## TlEu2PuBr8 (P2/m)
ML-r²SCAN+rVV10 shifted to the HSE06 gap results
589 nm refractive index: 1.87

## RbK2CdH5 (I4/mcm, #140)
ML-r²SCAN shifted to the HSE06 gap results
589 nm refractive index: 1.74

## C6H5N2Cl (P-1, #2)
ML-r²SCAN+rVV10 shifted to the HSE06 gap results
589 nm refractive index: 1.93

## GeN5 (Cm)
an ML model of an independent-particle absorption spectrum (r²SCAN, shifted to HSE06's gap) results
589 nm refractive index: 1.87

## Bi6ZnO4(PO4)4 (P-1)
ML-r²SCAN shifted to the HSE06 gap results
589 nm refractive index: 2.07

## SrZnBr2Cl2 (P1, #1)
ML-r²SCAN shifted to the HSE06 gap results
589 nm refractive index: 1.82

## Tl3La3HfS8 (R-3m, #166)
ML-r²SCAN+rVV10 shifted to the HSE06 gap results
589 nm refractive index: 2.74

## PdZrTe2 (P3m1, #156)
ML-r²SCAN+rVV10 shifted to the HSE06 gap results
589 nm refractive index: 4.32